Estimates, from a fitted model

Columns: ML-estimated ΔH_f [eV atom⁻¹]; ML-estimated Young's modulus [gigapascals]; ML-estimated atomic volume [Å³ per atom]; ML-estimated shear modulus [GPa]
Ge3Sc | -0.48, 131, 18.03, 52
TlDySe2 | -1.51, 60, 28.5, 23.8
Mg(SbF6)2 | -2.63, 46.1, 13.62, 19.7
Sr7H12Br2 | -0.94, 62, 16.69, 25.7
C2O3 | -0.96, 18.6, 12.28, 7.4
Sr2ScO3 | -3.19, 179, 14.57, 71
Ba2H3Cl (P-3m1) | -1.21, 47.6, 20.9, 19.1
ErPt | -1.20, 115, 20.9, 41.3
LuN13 | 0.32, 18.9, 16.55, 7.5
AlFe0.99Co0.01 | -0.27, 216, 12.31, 83
SiNi8 | -0.21, 229, 10.85, 85
LaGa3 | -0.59, 101, 21.6, 39.4
Cu0.48Ni0.52O (Fm-3m) | -1.05, 165, 9.69, 62
TeGeO4 | -1.50, 67, 14.07, 27.0
Ge2VSi (Fm-3m) | -0.17, 224, 15.09, 94
BaSn6 | -0.34, 42.2, 29.6, 15.2